Estimated by a model fitted to DFT

P4/mmm Ba2Nb5O9 (001)/Pnma yttrium fluoride (010) by ML-predicted r²SCAN+rVV10 (remark: this method failed a lab check: work of separation) => work of separation 0.81 J m-2